At the ML-r2SCANh level, LaPaMoO6 (Pna2_1, #33) (remark: without LO-TO splitting) shows an ω_max(Γ) of 756 cm⁻¹. According to ML-r2SCAN+rVV10 with HSE06 band edges, Al on Cl's site in DyAl3Cl12 (P3112) (remark: further charges may be stable; 4f levels left out) has a charge-state transition level (0/−) referenced to the VBM of 4.27 eV. According to ML-r2SCAN+rVV10, AgTiNbO5 (Cm) has a shear modulus G of 39.0 GPa. At the ML-r2SCAN meta-GGA level, RhPtZn4Ge2 (P-6m2, #187) shows a bulk modulus B of 134 GPa. At the ML-r2SCAN meta-GGA level, Sr2EuBe3H12 (P41212) shows a m_h of 35 m_e. At the ML-HSE06 on a learned potential's paths level, Li(i) diffusion in SrLi2O2 (I4_1/amd, #141) (ion charge: 1, path: the easiest) shows an activation barrier for hopping of 0.37 eV. According to ML-r2SCAN meta-GGA, BaCa22La15Zn18 (P4/mmm) has a bulk modulus B of 29.7 GPa. At the ML-r2SCAN+rVV10 level, Fm-3m Cu(100) on P-421m BaTe3(100) (remark: this method failed a lab check) shows a work per unit area to separate the interface into two free surfaces of 1.49 J m-2.